Estimates for ideal, clean interfaces

- CoSn2(101) on a Cu2ZnGeSe4(101) substrate: ML-r²SCAN+rVV10 (remark: this method failed a lab check: work of separation) ideal work of separation (W_sep) 0.95 J/m^2
- Fm-3m Co2MnGa(100) on Cmce LaOS(201): ML-r²SCAN+rVV10 (remark: this method failed a lab check: work of separation) ideal work of separation (W_sep) 1.91 J/m^2
- Sr(111) on Si-ended Ti3SiC2(0001) (312 MAX structure): ML-r²SCAN+rVV10 (remark: this method has passed no lab check, and failed one on pairs that react) separation work 2.26 J/m^2
- P6222 NbGe2(0001) on Fm-3m ThN(100): ML-r²SCAN+rVV10 ideal work of separation (W_sep) 2.25 J/m^2
- YMg(100) on a Sb2Se3(100) substrate: ML-r²SCAN+rVV10 (remark: this method failed a lab check: work of separation) ideal work of separation (W_sep) 3.61 J/m^2
- Pm-3m CoGa(110) on R-3 Mo3Te4(10-11): ML-r²SCAN+rVV10 ideal work of separation (W_sep) 1.12 J/m^2
- Cd(10-10) on a Mo2C(010) substrate: ML-r²SCAN+rVV10 ideal work of separation (W_sep) 2.42 J/m^2
- TaB(010) on a SrZnO2(100) substrate: ML-r²SCAN+rVV10 (remark: this method failed a lab check: work of separation) ideal work of separation (W_sep) 2.22 J/m^2